ZnNiCr$_{4}$O$_{8}$ in Cm by ML-r2SCAN+U → phonon contribution to the Helmholtz free energy (T = 200 K) 67 meV/atom
SrSn2PtIn in I4mm by ML-r2SCAN → interband part of Im ε(ω) at a photon energy of 1 eV 38
TlScSe$_{2}$O$_{8}$ in P$\bar{3}$m1 by ML-r2SCAN shifted to the HSE06 gap → refractive index at a wavelength of 589 nm 1.8
Ca$_{4}$Al$_{3}$Sn in Pmm2 by ML-r2SCAN → smallest principal Drude plasma energy ħω_p 2.0 eV
Sr2Sc4Bi3O2 in I4/mmm by ML-r2SCAN → elastic tensor component C$_{12}$ 55 GPa
La2Mg5Ni6Rh in P4/mmm by ML-r2SCAN → bulk modulus 81 GPa
Ba$_{3}$GeSb$_{2}$As$_{2}$Se$_{4}$ in P3m1 by ML-r2SCAN → ε$_{2}$ at 633 nm 9
BaPd$_{2}$Si$_{2}$ in P4/nmm by ML-r2SCAN → optical absorption per unit volume of a small spherical particle in water between 700 and 1350 nm 5.1 μm²/μm³